Surrogate-model predictions

Crystal & Space group & System & Theory & Result \\
\hline
monoclinic HfO2 & P21/c & P on Hf's site next to interstitial Li & estimated DFT-HSE06 & binding energy (positive if they attract) (Fermi level at the conduction band's bottom) 1.39 eV \\
theta-aluminum(III) oxide & - & nickel interstitial defect next to hafnium at the aluminum position & ML-predicted DFT-HSE06 & binding energy (positive if they attract) (Hf_Al(+1) + Ni_i(+1) → Hf_Al–Ni_i(+2)) -0.47 eV \\
indium gallium zinc oxide & P2/m & tungsten at the gallium position next to boron at the gallium position, an ordered alloy & estimated DFT-HSE06 & binding energy (positive if they attract) (B_Ga(0) + W_Ga(+3) → B_Ga–W_Ga(+3)) 0.43 eV \\